A fitted model's guesses for known or invented materials (not simulated directly).

a Ta2Si(211) (I4/mcm)/InSb(110) (F-43m) Schottky contact was studied in ML-r²SCAN+rVV10 with HSE06 band edges (remark: this method failed a lab check), where its electron barrier height equals -0.26 eV.

Within ML-r2SCAN, RbInSiO4 [R-3] is found to have a shear modulus of elasticity of 19.4 GPa.

Within ML-r²SCAN+rVV10, Ba4RaCl10 [R-3m] is found to have a formation energy per atom of -2.97 eV/atom.

Fe3Sr2O8 [P-1] was studied in ML-HSE06, where its predicted band-gap energy equals 2.12 eV.

Within ML-r²SCAN+rVV10, amorphous Hf–Si–O–N (26.5 at.% Hf, 8.8 at.% Si, 52.3 at.% O and 12.3 at.% N) (remark: a learned potential made the glass) is found to have a formation energy E_f of -3.12 eV/atom.

Mg9Ca3PCl3O13 [Cmmm] was studied in ML-r2SCAN, where its average linear thermal expansion coefficient at 300 K equals 12.7 10⁻⁶/K.

Mn4CaRa3O12 [Cmcm] was studied in ML-r²SCAN+U, where its average linear thermal expansion coefficient at 300 K equals 10.8 10⁻⁶/K.

HgSc2O (10-11) [R-3m] was studied in ML-r²SCAN+rVV10, where its γ_surf equals 1.43 J/m2.

Within ML-r2SCAN, Ag5Na3O4 [R-3m] is found to have a formation energy per atom of -0.67 eV/atom.

amorphous Sc20.7Ta13.8O65.5 was studied in an ML model of a learned potential, where its ρ_mass equals 5.57 g/cc.

Tl on the S site in TlScS2O8 [P-3m1] (in the growth that favours it most) was studied in ML-r²SCAN with HSE06 band edges (remark: further charges may be stable), where its energy of defect formation with the Fermi level at the gap centre equals 3.63 eV.

the In0.375Al0.625P0.9375Sb0.0625/In0.5625Al0.4375As0.125P0.875 heterojunction, coherently strained to (001)-oriented In0.5625Ga0.4375As0.3125P0.6875 was studied in ML-HSE06 + SOC (remark: this method failed a lab check), where its CBO (second layer relative to the first layer) equals 0.21 eV.

In3LiAs2S2 [P-4m2] was studied in ML-r²SCAN+rVV10 (remark: without LO-TO splitting), where its highest phonon wavenumber at q = 0 (without LO–TO splitting) equals 366 1/cm.

Within ML-HSE06 + SOC, the Si0.65625Ge0.34375/Si0.875Ge0.125 heterojunction, coherently strained to (110)-oriented Si (remark: this method failed a lab check) is found to have a VBO (first layer relative to the second layer) of 0.24 eV.

TaSr2TlO6 (112) [P21/c] was studied in ML-r2SCAN, where its γ_surf equals 1.10 J/m2.

A Mo vacancy in WMoZn6N8 [P2221] was studied in ML-r²SCAN with HSE06 band edges (remark: further charges may be stable), where its (0/-) acceptor level above the valence band equals 2.46 eV.

Within ML-r²SCAN+rVV10 with HSE06 band edges, monolayer BiOBr on TiS2 (remark: this method failed a lab check) is found to have an electron barrier height of 1.07 eV.

Within ML-r2SCAN, GaTlK6Sb4 [I222] is found to have a predicted band-gap energy of 0.76 eV.

Within ML-r²SCAN+rVV10, InAuMgS2 [P4/nmm] is found to have a predicted band-gap energy of 0.00 eV.

1L α-In2Se3 (tetrahedral In down) on a NiAl(110) electrode was studied in ML-r²SCAN+rVV10 with HSE06 band edges (remark: this method failed a lab check), where its electron barrier height equals 0.56 eV.

Within ML-r2SCAN, the (170) surface of TmFeCd [Cmcm] is found to have an E_vac − E_F of 3.65 eV.

SrAuBr6 [P-1] was studied in ML-r²SCAN+rVV10, where its effective mass of a hole (m*_h) equals 4.1 m_0.

Sb5O12P2 (130) [C2/m] was studied in ML-r2SCAN, where its E_vac − E_F equals 5.09 eV.

Within ML-r2SCAN, GeCrS [P3m1] is found to have a formation energy per atom of -0.35 eV/atom.

A Mg-on-Ca substitution in CaCs2GeO4 [I-42m] (in the growth that favours it most) was studied in ML-r²SCAN with HSE06 band edges (remark: further charges may be stable), where its energy of defect formation with the Fermi level at the gap centre equals -0.04 eV.

Within ML-r²SCANh, Al5Ba5Te6P4 [R-3m] is found to have a predicted band-gap energy of 0.78 eV.

Paired Mn-on-C and C-on-Mn antisites in MnLuC2 [P63/mmc] (charge: 0) was studied in ML-r2SCAN, where its total energy change on exchanging the positions of two nearby atoms equals 4.55 eV.

The (011) surface of LaAcO2Se [Pmmn] was studied in ML-r²SCAN+rVV10, where its γ_surf equals 0.91 J/m2.

Within ML-r2SCAN, Au2Ag2Yb [I4/mmm] is found to have a bulk modulus B_0 of 91 GPa.

Zn2HgTe3 [Cc] was studied in ML-HSE06, where its high-frequency dielectric constant ε_∞ equals 8.4.

Within ML-r²SCAN+rVV10, 1L phosphorene on a TiS2 electrode is found to have an ideal work of separation (unrelaxed) of 0.31 J/m2.

Within ML-r2SCAN, B and V on each other's sites in BV3 [Pmmn] (charge: 0) is found to have a total energy change on exchanging the positions of two nearby atoms of 4.52 eV.